# Neural-network predictions for materials that may not exist (not simulated directly)

ML-r²SCAN+rVV10 gives cubic Cs3InTe3 (P213) (evaluated at temperature T = 300 K) a monoisotopic lattice thermal conductivity of 0.24 W/(m·K).
ML-HSEsol gives CaSnO3 (Pnma) an estimated energy band gap of 4.2 eV.